Q: What does ML-DFT-r2SCAN give for a neutral Y vacancy in Y3RhMg5 (space group P-62m) (Y-rich)?
A: The Δμ_tot is 0.00 μB.

Task: estimate the ML-r²SCAN shifted to the HSE06 gap result for monoclinic Ca3SnF8 (space group No. 8).
Answer: α at 589 nm (direct transitions only) 0.0 per μm

Q: What does ML-DFT-r2SCAN give for hexagonal LaGeSn (space group No. 186)?
A: The smallest principal Drude plasma energy ħω_p is 3.21 eV.

Task: estimate the ML-DFT-r2SCAN result for monoclinic CrRh5Pd4 (space group No. 12).
Answer: elastic stiffness C13 148 GPa

Task: estimate the ML-r²SCAN+rVV10 result for orthorhombic Ba5Sc6Mn5Cr4S25 (space group No. 62).
Answer: elastic stiffness C13 42 GPa

Q: What does ML-HSE06 with spin–orbit coupling give for In0.5625Ga0.4375P/In0.5Al0.1875Ga0.3125P on GaAs(110)?
A: The estimated energy gap of In0.5Al0.1875Ga0.3125P is 2.17 eV.

Task: estimate the ML-r²SCAN+U+rVV10 result for monoclinic K6Ni9AgO2F26 (space group No. 15).
Answer: maximum spin moment within an atomic sphere 1.75 μB

Q: What does ML-DFT-r2SCAN give for hexagonal ZrRh2Cu3 (space group No. 191)?
A: The elastic stiffness C12 is 150 GPa.

Q: What does ML-DD-r²SCANH with spin-orbit coupling give for monoclinic NdGaS3 (space group No. 11) (remark: 4f levels left out)?
A: The DD-r²SCANH Eg(min. direct) − Eg(fundamental) is 0.022 eV.

Task: estimate the ML-r²SCAN+rVV10 result for tetragonal SrMn2Sb2 (space group No. 139).
Answer: elastic modulus 43.5 GPa

Q: What does ML-DFT-r2SCAN give for tetragonal Ca3Sc2N6 (space group No. 139)?
A: The dip reflectivity R_dip is 16.1 %.

Q: What does ML-DFT-r2SCAN give for tetragonal SrZr4SnO11 (space group No. 81)?
A: The elastic stiffness C11 is 301 GPa.